Approximate values from a learned model for known or invented materials (not calculations).

Crystal	Space group	Functional	Isochoric specific heat at 298 K [J/(g K)]
Mo5Te8	C2/m	ML-r2SCAN meta-GGA	0.207
Co$_{21}$Ga$_{2}$Ni$_{6}$	No. 225	ML-r2SCAN meta-GGA	0.384
CaBiBO4	P21/m	ML-r2SCAN meta-GGA	0.378
Zn$_{2}$GaCr$_{3}$Te$_{8}$	No. 166	ML-r2SCAN+rVV10	0.243
WMoSeS3	P3m1	ML-r2SCAN+rVV10	0.282
SnTa$_{2}$O$_{6}$	No. 60	ML-r2SCAN+U	0.301
Sc3Po4	C2/m	ML-r2SCAN meta-GGA	0.178
BaGeSiSe$_{4}$	No. 11	ML-r2SCAN+rVV10	0.294
Sr$_{2}$YAsO$_{6}$	No. 14	ML-r2SCAN meta-GGA	0.451
Ca$_{4}$SbNTe	No. 156	ML-r2SCAN+rVV10	0.379
SnAs$_{2}$	No. 62	ML-r2SCAN meta-GGA	0.264
Ga$_{6}$(AsF$_{6}$)F$_{6}$	No. 148	ML-r2SCAN meta-GGA	0.588
Tl$_{4}$VCl$_{6}$	No. 128	ML-r2SCAN+U+rVV10	0.243
Ca2CoScPO3	P4/nmm	ML-r2SCAN meta-GGA	0.632
Fr$_{3}$CsK$_{8}$Mn$_{4}$F$_{20}$	No. 82	ML-r2SCAN meta-GGA	0.491
BaPb4(NbO4)6	R-3	ML-r2SCAN meta-GGA	0.356